Values estimated by a neural network for real and hypothetical materials (not first-principles results).

ML-r2SCAN run on triclinic Cs₂H₂SiP₄O₁₄ (P-1) finished: average electron effective mass = 0.51 mₑ
ML-r²SCAN+rVV10 run on tetragonal TlRhO₂(OH)₂ (P-4m2) finished: average electron effective mass = 0.50 mₑ